Formula  Method  Remark  Result
MgSe/Al0.6875Ga0.3125As on GaAs(001)  ML-HSE06 with spin–orbit coupling  this method failed a lab check  conduction-band offset (Al0.6875Ga0.3125As minus MgSe) 0.04 eV
In0.0625Al0.8125Ga0.125N/Al0.6875Ga0.3125N on ZnO(10−10)  ML-HSE06 with spin–orbit coupling  this method failed a lab check  conduction-band offset (Al0.6875Ga0.3125N minus In0.0625Al0.8125Ga0.125N) 0.04 eV
InAs0.25P0.75/Zn0.9375Mg0.0625S0.1875Se0.8125 on AlAs0.125Sb0.875(001)  ML-HSE06 with spin–orbit coupling  this method failed a lab check  conduction-band offset (Zn0.9375Mg0.0625S0.1875Se0.8125 minus InAs0.25P0.75) 0.38 eV
AlAsSb (93.75% Sb)–Hg0.375Cd0.625Se0.5625Te0.4375 heterointerface (substrate: InP(001))  ML-HSE06 with spin–orbit coupling  this method failed a lab check  conduction-band offset (Hg0.375Cd0.625Se0.5625Te0.4375 minus AlAs0.0625Sb0.9375) -1.09 eV
CdSSe (43.75% Se)–GaAsSb (62.5% Sb) heterointerface (substrate: CdSe(001))  ML-HSE06 with spin–orbit coupling  this method failed a lab check  conduction-band offset (GaAs0.375Sb0.625 minus CdS0.5625Se0.4375) 0.26 eV
In0.5625Ga0.4375As0.875Sb0.125/In0.75Al0.125Ga0.125As0.875P0.125 on GaAs(001)  ML-HSE06 with spin–orbit coupling  this method failed a lab check  conduction-band offset (In0.75Al0.125Ga0.125As0.875P0.125 minus In0.5625Ga0.4375As0.875Sb0.125) 0.07 eV
GaAs–AlGaP (75% Al) heterointerface (substrate: GaAs(001))  ML-HSE06 with spin–orbit coupling  this method failed a lab check  conduction-band offset (Al0.75Ga0.25P minus GaAs) -0.21 eV
InAsP (56.25% P)–In0.5Al0.4375Ga0.0625As0.875Sb0.125 heterointerface (substrate: InP(001))  ML-HSE06 with spin–orbit coupling  this method failed a lab check  conduction-band offset (In0.5Al0.4375Ga0.0625As0.875Sb0.125 minus InAs0.4375P0.5625) 0.34 eV
InGaAs (37.5% In)–InP heterointerface (substrate: In0.5Al0.5As(001))  ML-HSE06 with spin–orbit coupling  this method failed a lab check  conduction-band offset (InP minus In0.375Ga0.625As) 0.30 eV
GaAs–AlAsP (87.5% P) heterointerface (substrate: GaAs(110))  ML-HSE06 with spin–orbit coupling  this method failed a lab check  conduction-band offset (AlAs0.125P0.875 minus GaAs) -0.18 eV
In0.25Al0.75As0.125Sb0.875–In0.5625Al0.4375As0.875P0.125 heterointerface (substrate: GaAs(001))  ML-HSE06 with spin–orbit coupling  this method failed a lab check  conduction-band offset (In0.5625Al0.4375As0.875P0.125 minus In0.25Al0.75As0.125Sb0.875) 0.07 eV
InGaAs (93.75% In)–InAlP (68.75% In) heterointerface (substrate: In0.5625Al0.4375P(001))  ML-HSE06 with spin–orbit coupling  this method failed a lab check  conduction-band offset (In0.6875Al0.3125P minus In0.9375Ga0.0625As) 0.90 eV
GaAs–AlPSb (56.25% Sb) heterointerface (substrate: InP(001))  ML-HSE06 with spin–orbit coupling  this method failed a lab check  conduction-band offset (AlP0.4375Sb0.5625 minus GaAs) 0.44 eV
InAsP (81.25% P)–InAs heterointerface (substrate: InAs(110))  ML-HSE06 with spin–orbit coupling  this method failed a lab check  conduction-band offset (InAs minus InAs0.1875P0.8125) -0.23 eV
InGaAs (87.5% In)–Al0.5Ga0.5As0.3125Sb0.6875 heterointerface (substrate: InP(001))  ML-HSE06 with spin–orbit coupling  this method failed a lab check  conduction-band offset (Al0.5Ga0.5As0.3125Sb0.6875 minus In0.875Ga0.125As) 1.18 eV
ZnCdS (37.5% Zn)–Zn0.8125Cd0.1875S0.875Se0.125 heterointerface (substrate: Hg0.3125Zn0.6875S0.9375Se0.0625(110))  ML-HSE06 with spin–orbit coupling  this method failed a lab check  conduction-band offset (Zn0.8125Cd0.1875S0.875Se0.125 minus Zn0.375Cd0.625S) 0.39 eV
In0.3125Ga0.6875P0.75Sb0.25–ZnCdSe (68.75% Zn) heterointerface (substrate: GaAs(110))  ML-HSE06 with spin–orbit coupling  this method failed a lab check  conduction-band offset (Zn0.6875Cd0.3125Se minus In0.3125Ga0.6875P0.75Sb0.25) -0.33 eV
In0.375Al0.625P/AlAs0.875P0.125 on In0.375Al0.625As(110)  ML-HSE06 with spin–orbit coupling  this method failed a lab check  conduction-band offset (AlAs0.875P0.125 minus In0.375Al0.625P) 0.08 eV
InAsSb (6.25% Sb)–GaAsSb (68.75% Sb) heterointerface (substrate: InAs0.8125Sb0.1875(001))  ML-HSE06 with spin–orbit coupling  this method failed a lab check  conduction-band offset (GaAs0.3125Sb0.6875 minus InAs0.9375Sb0.0625) 0.49 eV
In0.1875Ga0.8125As0.6875Sb0.3125–CdS heterointerface (substrate: InP(110))  ML-HSE06 with spin–orbit coupling  this method failed a lab check  conduction-band offset (CdS minus In0.1875Ga0.8125As0.6875Sb0.3125) -0.19 eV
Mg0.875Hg0.125Se0.625Te0.375/In0.125Al0.875As on InP(001)  ML-HSE06 with spin–orbit coupling  this method failed a lab check  conduction-band offset (In0.125Al0.875As minus Mg0.875Hg0.125Se0.625Te0.375) 0.08 eV
AlGaAs (87.5% Al)–Ge heterointerface (substrate: Ge(001))  ML-HSE06 with spin–orbit coupling  this method failed a lab check  conduction-band offset (Ge minus Al0.875Ga0.125As) -0.05 eV
AlGaAs (75% Al)–InAlAs (25% In) heterointerface (substrate: GaAs(110))  ML-HSE06 with spin–orbit coupling  this method failed a lab check  conduction-band offset (In0.25Al0.75As minus Al0.75Ga0.25As) -0.15 eV
InAs0.0625P0.9375/Cd0.0625Mg0.9375S0.8125Te0.1875 on MgSe(110)  ML-HSE06 with spin–orbit coupling  this method failed a lab check  conduction-band offset (Cd0.0625Mg0.9375S0.8125Te0.1875 minus InAs0.0625P0.9375) 0.77 eV